Estimates for ideal, clean interfaces

ML-r2SCAN+rVV10 predicts that I4/mmm SrGa4(112) on Immm Ti3B4(001) has a work of separation of 2.59 J/m².
ML-r2SCAN+rVV10 gives the Ru (0001)/calcium hexaboride-structured LaB₆ (111) interface (remark: this method has passed no lab check, and failed one on pairs that react) a work of separation of 3.16 J/m².
ML-r2SCAN+rVV10 predicts that a rhombohedral InSe (0001)/B₆As (0001) junction has a work of separation of 1.15 J/m².
ML-r2SCAN+rVV10 predicts that a ScB₂ (112̄0)/TiGa₃ (112) junction has a work of separation of 3.32 J/m².
ML-r2SCAN+rVV10 gives a LiPd (101̄0)/Co₂AlSi₂ (0001) junction a work of separation of 3.35 J/m².
ML-r2SCAN+rVV10 gives an Y₂C₃ (100)/HfW₂ (100) junction a work of separation of 3.53 J/m².
ML-r2SCAN+rVV10 predicts that P63/mmc Ho(0001) on Pnma IrSi(101) has a work of separation of 3.71 J/m².
ML-r2SCAN+rVV10 predicts that an YbHg (100)/VTc (111) junction has a work of separation of 2.95 J/m².
ML-r2SCAN+rVV10 gives a TaO₂ (100)/PaAs (100) junction a work of separation of 1.74 J/m².
ML-r2SCAN+rVV10 predicts that a LaGa₂ (101̄2)/V₂AlC (0001) junction has a work of separation of 3.28 J/m².
ML-r2SCAN+rVV10 gives a TaSi₂ (101̄0)/NdCd (110) junction a work of separation of 2.79 J/m².
ML-r2SCAN+rVV10 gives a LiTl (110)/MoSi₂ (001) junction a work of separation of 1.67 J/m².
ML-r2SCAN+rVV10 predicts that a ZrS₃ (001)/cubic ZrO₂ (110) junction has a work of separation of 0.63 J/m².
ML-r2SCAN+rVV10 predicts that a SrMg₂Bi₂ (0001)/CsF (110) junction has a work of separation of 0.77 J/m².
ML-r2SCAN+rVV10 gives a Mo₃Te₄ (011̄2)/Nb₃Al₂C (110) junction a work of separation of 1.83 J/m².
ML-r2SCAN+rVV10 predicts that a BiInO₃ (010)/NbFeSb (110) junction has a work of separation of 2.37 J/m².
ML-r2SCAN+rVV10 gives a Ta₂Ni (211)/MoSi₂ (001) junction a work of separation of 4.42 J/m².
ML-r2SCAN+rVV10 predicts that a Dy (0001)/Cu₂SnTe₃ (101) junction has a work of separation of 2.06 J/m².
ML-r2SCAN+rVV10 predicts that an YbPd (111)/CoAl (110) junction has a work of separation of 2.84 J/m².
ML-r2SCAN+rVV10 gives a Ni₃Si (100)/Ge (100) junction (remark: this method failed a lab check: work of separation) a work of separation of 3.1 J/m².
ML-r2SCAN+rVV10 predicts that the V (110)/wurtzite-structured BeO (112̄0) interface (remark: this method failed a lab check: a work of adhesion's change between two substrates) has a work of separation of 1.52 J/m².
ML-r2SCAN+rVV10 predicts that an InSb (110)/NaCl (100) junction has a work of separation of 0.17 J/m².
ML-r2SCAN+rVV10 predicts that a Ti₂C (100)/RuSe₂ (100) junction (remark: this method failed a lab check: work of separation) has a work of separation of 2.54 J/m².
ML-r2SCAN+rVV10 predicts that the Y (0001)/ilmenite-structured MgTiO₃ (0001) interface (remark: this method failed a lab check: a work of adhesion's change between two substrates) has a work of separation of 2.31 J/m².